Estimated by a model fitted to DFT

HfO2 (Pca21), interstitial nitrogen diffusion, polar orthorhombic, charge -3 by ML-HSE06 -> long-range migration barrier 1.3 eV
4H-SiC (P63mc), complex of N at an interstitial site and the I_C substitutional defect at nearest-neighbour separation by ML-HSE06 -> complex binding energy for total charge +2 1.6 eV